Estimates for ideal, clean interfaces

formula & method & remark & work per unit area to separate the interface into two free surfaces [J/m2] \\
\hline
FeNi$_{3}$(111) deposited on Ca$_{2}$PI(0001) & estimated r2SCAN+rVV10 & this method failed a lab check: work of separation & 0.49 \\
Pm-3m ScAl3(110) on Fm-3m CrN(100) & estimated r2SCAN+rVV10 & this method failed a lab check: work of separation & 2.12 \\
Ir(100) deposited on Cu$_{2}$WS$_{4}$(001) & estimated r2SCAN+rVV10 & this method failed a lab check: work of separation & 1.95 \\
F-43m CuI(100) on F-43m InP(110) & estimated r2SCAN+rVV10 & - & 0.48 \\